Estimated by a model fitted to DFT

[estimated r2SCAN+rVV10] rhombohedral Bi2Se3(0001) covered by B2 SmRh(100) (remark: this method failed a lab check: work of separation): work of separation = 2.31 J m-2
[estimated r2SCAN+rVV10] orthorhombic TiSi(001) covered by CuAu-I-type MnPt(110): work of separation = 3.32 J m-2
[estimated r2SCAN+rVV10] CrSi2-type TaGe2(0001) covered by 3C-Ag(110): work of separation = 2 J m-2
[estimated r2SCAN+rVV10] orthorhombic CuSbS2(001) covered by β-Co(110) (remark: this method failed a lab check: work of separation): work of separation = 2.3 J m-2
[estimated r2SCAN+rVV10] cubic PbSe(110) covered by NaCl-type NaI(100): work of separation = 0.27 J m-2
[estimated r2SCAN+rVV10] M-GdNbO4(110) covered by α-CaF2(111): work of separation = 0.85 J m-2
[estimated r2SCAN+rVV10] anti-ThCr2Si2-type Gd2BiO2(101) covered by hexagonal Be(0001): work of separation = 1.42 J m-2
[estimated r2SCAN+rVV10] orthorhombic Sr2Ge(010) covered by face-centered cubic Rh(100) (remark: this method failed a lab check: work of separation): work of separation = 3.05 J m-2
[estimated r2SCAN+rVV10] hexagonal La(0001) covered by tetragonal Sn(100): work of separation = 2.32 J m-2
[estimated r2SCAN+rVV10] Rh(001) on ZrO2(−111) (baddeleyite structure) (remark: this method failed a lab check: a work of adhesion's change between two substrates): work of separation = 1.64 J m-2
[estimated r2SCAN+rVV10] P-62m Pt2Ge(11-21) on R-3m Ba3V2O8(0001) (remark: this method failed a lab check: work of separation): work of separation = 0.73 J m-2
[estimated r2SCAN+rVV10] P63/mmc MoS2(0001) on I4/mmm Sr2ZnN2(110): work of separation = 0.5 J m-2